Machine-learning estimates, not calculations

Formula & Symmetry & Case & Functional & Remark & Result \\
\hline
wurtzite gallium mononitride & P6$_3$mc, hexagonal & As$_\text{N}$-Na$_\text{Ga}$ & ML-HSE06 hybrid DFT & - & binding energy for (As$_\text{N}$–Na$_\text{Ga}$)′′ from As$_\text{N}^{×}$ + Na$_\text{Ga}$′′ (isolated defects minus complex) -0.04 eV \\
alpha-aluminum(III) oxide & - & Sc$_\text{Al}$-Al$_\text{i}$ & ML-estimated HSE06 hybrid DFT & shallow levels aren't counted & trap depth E$_c$ − E$_t$ (2+/+) 2.57 eV \\
monoclinic zirconium(IV) oxide & - & Cl$_\text{O}$-W$_\text{Zr}$ & surrogate HSE06 hybrid DFT & - & binding energy for (Cl$_\text{O}$–W$_\text{Zr}$)$^{×}$ from Cl$_\text{O}^{•}$ + W$_\text{Zr}$′ (isolated defects minus complex) 0.8 eV \\
cubic cadmium(II) telluride (CdTe) & F$\bar{4}$3m, cubic & Ge$_\text{i}$ diffusion, zinc-blende, 2+ charge state & ML-estimated HSE06 hybrid DFT & - & migration barrier 0.78 eV \\
monoclinic hafnium zirconate (HfZrO$_4$) & Pc, monoclinic & Sc$_\text{Hf}$-Na$_\text{i}$, alloy with ordered site occupancy & ML-estimated HSE06 hybrid DFT & - & binding energy for neutral defects (isolated defects minus complex) 5.06 eV \\
h-boron nitride & P6$_3$/mmc, hexagonal & Li$_\text{B}$-O$_\text{i}$ & ML-HSE06 hybrid DFT & - & binding energy for neutral defects (isolated defects minus complex) 2.57 eV \\
zinc-blende SiGe & - & P$_\text{Ge}$-Cr$_\text{i}$, alloy with ordered site occupancy & surrogate HSE06 hybrid DFT & shallow levels aren't counted & trap level E$_t$ − E$_v$ (2+/+) 0.33 eV \\
monoclinic hafnium(IV) oxide (HfO$_2$) & P2$_1$/c, monoclinic & B$_\text{i}$ diffusion, monoclinic, 1- charge state & estimated HSE06 hybrid DFT & - & migration barrier 1.97 eV \\
alpha-quartz SiO2 & P3221 & P on O's site next to interstitial H & estimated HSE06 hybrid DFT & shallow levels aren't counted & trap level E$_t$ − E$_v$ (2+/+) 1.39 eV \\
tetragonal tin(IV) oxide (SnO$_2$) & P4$_2$/mnm, tetragonal & As$_\text{i}$ diffusion, rutile, 1- charge state & surrogate r2SCAN meta-GGA & - & migration barrier 0.76 eV \\
4H-carborundum & - & Bi$_\text{Si}$-Va$_\text{Si}$ & estimated HSE06 hybrid DFT & shallow levels aren't counted & trap level E$_t$ − E$_v$ (0/−) 1.8 eV \\
InGaZnO4 & P2/m & Be on Zn's site next to Fe on Ga's site, an ordered alloy & ML-predicted HSE06 hybrid DFT & - & binding energy for Fermi level in the middle of the gap (isolated defects minus complex) 0.05 eV \\
tungstenite (tungsten(IV) sulfide) & P6$_3$/mmc, hexagonal & B$_\text{W}$-Lu$_\text{W}$ & estimated HSE06 hybrid DFT & shallow levels aren't counted & trap level E$_t$ − E$_v$ (−/2−) 0.83 eV \\
diamond cubic elemental silicon & - & P$_\text{Si}$-Na$_\text{i}$ & ML-estimated HSE06 hybrid DFT & - & binding energy for (P$_\text{Si}$–Na$_\text{i}$)$^{••}$ from P$_\text{Si}^{•}$ + Na$_\text{i}^{•}$ (isolated defects minus complex) -0.54 eV \\
cubic yttrium sesquioxide (Y$_2$O$_3$) & Ia$\bar{3}$, cubic & migration of the Hf$_\text{Y}$–Va$_\text{Y}$ pair, bixbyite, 2- charge state & estimated r2SCAN meta-GGA & - & migration barrier 3.19 eV \\
β-gallium sesquioxide & C2/m, monoclinic & S$_\text{O}$-Ta$_\text{Ga}$ & ML-estimated HSE06 hybrid DFT & shallow levels aren't counted & trap depth E$_c$ − E$_t$ (6+/4+) 3.42 eV \\
cuprite (red copper oxide) & - & Sc$_\text{Cu}$-Zn$_\text{Cu}$ & ML-predicted HSE06 hybrid DFT & - & binding energy for Fermi level at the valence band maximum (isolated defects minus complex) -1.28 eV \\
hafnon (hafnium(IV) silicate) & - & Al$_\text{Hf}$-Ga$_\text{Si}$ & ML-estimated HSE06 hybrid DFT & - & binding energy for (Al$_\text{Hf}$–Ga$_\text{Si}$)′′ from Al$_\text{Hf}$′ + Ga$_\text{Si}$′ (isolated defects minus complex) -0.1 eV \\
wurtzite ZnO & P63mc & Mo on Zn's site next to a vacancy of O & ML-predicted HSE06 hybrid DFT & shallow levels aren't counted & trap level E$_t$ − E$_v$ (5+/4+) 0.28 eV \\
tetragonal zirconium(IV) silicate (ZrSiO$_4$) & I4$_1$/amd, tetragonal & Ge$_\text{i}$ diffusion, zircon-type, 4+ charge state & ML-predicted r2SCAN meta-GGA & - & migration barrier 1.01 eV \\
wurtzite AlN & P63mc & Mn on Al's site next to interstitial Mn & ML-predicted HSE06 hybrid DFT & shallow levels aren't counted & trap depth E$_c$ − E$_t$ (2+/+) 4.09 eV \\
cubic scandium sesquioxide (Sc$_2$O$_3$) & Ia$\bar{3}$, cubic & migration of the Cu$_\text{Sc}$–Va$_\text{Sc}$ pair, bixbyite, 5- charge state & ML-predicted HSE06 hybrid DFT & - & migration barrier 2.09 eV \\
3C-gallium monophosphide & - & In$_\text{Ga}$-Zr$_\text{Ga}$ & estimated HSE06 hybrid DFT & - & binding energy for (In$_\text{Ga}$–Zr$_\text{Ga}$)′ from In$_\text{Ga}^{×}$ + Zr$_\text{Ga}$′ (isolated defects minus complex) 0.04 eV \\
germanium-I & - & La$_\text{Ge}$-Zn$_\text{Ge}$ & ML-estimated HSE06 hybrid DFT & - & binding energy for (La$_\text{Ge}$–Zn$_\text{Ge}$)′ from La$_\text{Ge}^{•}$ + Zn$_\text{Ge}$′′ (isolated defects minus complex) 1.21 eV \\
B1 magnesium monoxide & - & Cl$_\text{O}$-Ti$_\text{Mg}$ & ML-predicted HSE06 hybrid DFT & - & binding energy for (Cl$_\text{O}$–Ti$_\text{Mg}$)$^{••}$ from Cl$_\text{O}^{•}$ + Ti$_\text{Mg}^{•}$ (isolated defects minus complex) -0.36 eV \\
hexagonal lanthanum sesquioxide & - & S$_\text{O}$-Na$_\text{i}$ & ML-estimated HSE06 hybrid DFT & - & binding energy for neutral defects (isolated defects minus complex) 0.25 eV \\
2H-moly disulfide & P6$_3$/mmc, hexagonal & W$_\text{Mo}$-Cl$_\text{i}$ & surrogate HSE06 hybrid DFT & - & binding energy for (W$_\text{Mo}$–Cl$_\text{i}$)′ from W$_\text{Mo}^{×}$ + Cl$_\text{i}$′ (isolated defects minus complex) 0.15 eV \\
beta-trisilicon tetranitride & - & Ge$_\text{Si}$-Si$_\text{i}$ & estimated HSE06 hybrid DFT & shallow levels aren't counted & trap level E$_t$ − E$_v$ (2−/3−) 5.73 eV \\